Estimated by a model fitted to DFT

Formula  Theory  Remark  Work of separation [J/m²]
P63/mmc Ta2AlC(0001) on Fm-3m Rb2Te(111)  surrogate r²SCAN+rVV10  this method failed a lab check: work of separation  0.99
cubic Nb3Sn(110) deposited on tetragonal TiAl3(001)  surrogate r²SCAN+rVV10  -  3.96
Pnma Ir2Si(010) on Fm-3m Rh(110)  surrogate r²SCAN+rVV10  -  4.63
hexagonal Tm(0001) deposited on MAX-phase Ti2GaN(0001)  surrogate r²SCAN+rVV10  -  3.47